Estimates for ideal, clean interfaces

Q: What does estimated r2SCAN+rVV10 give for the tetragonal PdHg (101)/hexagonal Ba4Ta2O9 (10-12) interface (remark: this method failed a lab check: work of separation)?
A: The W_sep is 0.7 J/m2.